compound, symmetry, system, method, remark, result
W5Si3 on Si(001), -, -, ML-r2SCAN, -, interface energy 1.5 J/m²
monolayer MoSSe (Se side down) on NbS2, -, -, ML-r2SCAN+rVV10 with HSE06 band edges, this method failed a lab check, electron barrier 1.8 eV
"amorphous GeLaTaON (22 at.% Ge, 12.6 at.% La, 2.6 at.% Ta, 49.6 at.% O and 13.2 at.% N)", -, -, ML-HSE06, a learned potential made the glass, predicted gap with tail states 4.0 eV
orthorhombic Ba2BrF3In2, Cmcm, -, ML-r2SCAN, -, predicted band gap 0.0 eV
ZnIn2Cl4, P21, (101) surface, ML-r2SCAN+rVV10, -, surface energy 0.2 J/m2
amorphous Ti61Al26Zr13 oxide, -, -, ML-r2SCAN, a learned potential made the glass, static dielectric constant 23
tetragonal GeN2Zn, P-4m2, (112) slab, ML-r2SCAN, -, ionization energy 5.9 eV
orthorhombic Bi8Ge2K2Se21Si2, Pmmn, -, ML-r2SCAN+rVV10, -, predicted band gap 1.2 eV